ML-r2SCAN+rVV10 gives a-B$_{0.81}$Al$_{0.19}$O$_x$N$_y$ (N/(N+O) = 0.24) (remark: a learned potential made the glass) a density of 2.12 g/cm³.